Surrogate-model predictions for real and hypothetical materials (not calculations):

ML-DFT (r2SCAN) run on crystalline TaVC2/a-ZrO2, interfacial oxygen 4.5 nm⁻² (remark: a learned potential made the glass) finished: work of adhesion W_ad for rigid separation = 3.55 J m-2
ML-r²SCAN+rVV10 with HSE06 band edges run on Fm-3m Al(111) on Pnma LaScO3(001) (remark: this method failed a lab check) finished: electron barrier height = 1.76 eV
ML-r²SCAN+rVV10 run on rhombohedral MgTiO3 (0001) on cubic KMgH3 (100) (remark: this method failed a lab check) finished: work of separation per unit area = 1.09 J m-2
ML-DFT (r2SCAN) run on Cu1 Se4 Y2 [P2_1/m, no. 11], (100)-oriented surface finished: workfunction = 5.15 eV
ML-HSE06 with spin–orbit coupling run on ZnMgSe (Zn fraction 0.8125)–Al0.8125Ga0.1875As0.5625P0.4375 heterointerface (substrate: In0.625Ga0.375P(110)) (remark: this method failed a lab check) finished: band offset VBM(Zn0.8125Mg0.1875Se) − VBM(Al0.8125Ga0.1875As0.5625P0.4375) = -0.68 eV
ML-DFT (r2SCAN) run on B6 Co2 Lu5 [R-3m, no. 166], B and Co on each other's sites, charge: 0 finished: swap energy ΔE_swap for two nearby atoms = 2.52 eV
ML-DFT (r2SCAN) run on F2 Mg1 [Fm-3m, no. 225], neutral V_F, F-rich growth conditions finished: formation energy E_f = 7.15 eV
ML-r²SCAN+rVV10 run on Ge2 O5 Sc2 [P2_1/m, no. 11] finished: formation energy = -2.69 eV per atom
ML-hybrid DFT (HSE06) run on Na1 O4 Ru1 [I4_1/a, no. 88] finished: estimated band gap = 1.45 eV
ML-evGW0 run on H1 Se2 Y1 [Pc, no. 7] finished: estimated band gap = 3.34 eV
ML-r²SCAN+rVV10 run on K2NbCl4F2 [C2/m], (001) surface finished: ionization potential = 4.65 eV
ML-r²SCAN with HSE06's shift run on a-Lu0.93Sr0.07O0.586N0.586 (remark: a learned potential made the glass; this method failed a lab check) finished: estimated band gap energy by the Tauc method = 2.95 eV
ML-r²SCAN+rVV10 run on N2 Na1 Zr3 [P6_3/mmc, no. 194] finished: estimated band gap = 0.00 eV
ML-r²SCAN+U run on F6 Sc1 U1 [Fm-3m, no. 225] finished: effective hole mass = 13.4 m0
ML-r²SCAN with HSE06 band edges run on As1 Cd2 P1 [P2_12_12_1, no. 19], V_P, in the growth limit that most favours this defect (remark: further charges may be stable) finished: formation energy with the Fermi level at midgap = 1.28 eV
ML-DFT (r2SCAN) run on Rh2HfAl [Immm] finished: formation energy = -1.03 eV per atom